Formula & Symmetry & Functional & ΔEf [eV per atom] \\
\hline
VHf2B3 & Pnma & ML-DFT (r2SCAN) & -0.84 \\